Within ML-r2SCAN with HSE06 band edges, TaGe$_2$ deposited on GaN (0001) (remark: this method failed a lab check) is found to have an electron barrier height of 1.2 eV. WP$_2$ deposited on BP (001) was studied in ML-r2SCAN with HSE06 band edges (remark: this method failed a lab check), where its electron barrier height equals 1.1 eV. ScB12 on Ge(001) was studied in ML-r2SCAN with HSE06 band edges (remark: this method failed a lab check), where its electron barrier height equals 0.5 eV. Within ML-r2SCAN with HSE06 band edges, Pt$_7$Cu deposited on AlP (001) (remark: this method failed a lab check) is found to have an electron barrier height of 0.8 eV. VSb$_2$ deposited on AlN (10$\bar{1}$0) was studied in ML-r2SCAN with HSE06 band edges (remark: this method failed a lab check), where its electron barrier height equals 2.4 eV. ScPd$_3$ deposited on AlN (10$\bar{1}$0) was studied in ML-r2SCAN with HSE06 band edges (remark: this method failed a lab check), where its electron barrier height equals 2.7 eV. Within ML-r2SCAN with HSE06 band edges, ScCu$_2$Ga deposited on BAs (110) (remark: this method failed a lab check) is found to have an electron barrier height of 1.5 eV. Within ML-r2SCAN with HSE06 band edges, NbNi$_3$ deposited on GaN (0001) (remark: this method failed a lab check) is found to have an electron barrier height of 1.0 eV. Within ML-r2SCAN with HSE06 band edges, ScNi on 4H-SiC(000-1) (remark: this method failed a lab check) is found to have an electron barrier height of 1.3 eV. Within ML-r2SCAN with HSE06 band edges, NbPtSi on c-BN(001) (remark: this method failed a lab check) is found to have an electron barrier height of 3.2 eV. Within ML-r2SCAN with HSE06 band edges, Ti$_3$AlC$_2$ deposited on diamond (110) (remark: this method failed a lab check) is found to have an electron barrier height of 4.5 eV. YRh$_5$ deposited on AlN (0001) was studied in ML-r2SCAN with HSE06 band edges (remark: this method failed a lab check), where its electron barrier height equals 3.0 eV. ScSb deposited on Si (100) was studied in ML-r2SCAN with HSE06 band edges (remark: this method failed a lab check), where its electron barrier height equals 0.2 eV. Within ML-r2SCAN with HSE06 band edges, YPb$_2$ deposited on Ga$_2$AsSb (001) (remark: this method failed a lab check) is found to have an electron barrier height of -0.2 eV. CaAg deposited on BP (001) was studied in ML-r2SCAN with HSE06 band edges (remark: this method failed a lab check), where its electron barrier height equals 0.9 eV. ZrGe deposited on In$_2$AsP (001) was studied in ML-r2SCAN with HSE06 band edges (remark: this method failed a lab check), where its electron barrier height equals -0.1 eV. Within ML-r2SCAN with HSE06 band edges, PtZn deposited on ZnO (000$\bar{1}$) (remark: this method failed a lab check) is found to have an electron barrier height of 0.1 eV. Mn$_3$Si deposited on N-terminated diamond (111) was studied in ML-r2SCAN with HSE06 band edges (remark: this method failed a lab check), where its electron barrier height equals 1.7 eV. Within ML-r2SCAN with HSE06 band edges, LaPd5 on InGaP2(001) (remark: this method failed a lab check) is found to have an electron barrier height of 0.9 eV. Within ML-r2SCAN with HSE06 band edges, VNi$_2$ deposited on Si (111) (remark: this method failed a lab check) is found to have an electron barrier height of 0.6 eV. Within ML-r2SCAN with HSE06 band edges, Pd3Pb on InP(001) (remark: this method failed a lab check) is found to have an electron barrier height of 0.4 eV. Within ML-r2SCAN with HSE06 band edges, TaPt$_2$ deposited on α-Ga$_2$O$_3$ (0001) (remark: this method failed a lab check) is found to have an electron barrier height of 0.7 eV. Within ML-r2SCAN with HSE06 band edges, ZrNi$_3$ deposited on diamond (100) (remark: this method failed a lab check) is found to have an electron barrier height of 4.3 eV. W$_5$Si$_3$ deposited on Si (100), with segregated Ca was studied in ML-r2SCAN with HSE06 band edges (remark: this method failed a lab check), where its electron barrier height equals 0.3 eV.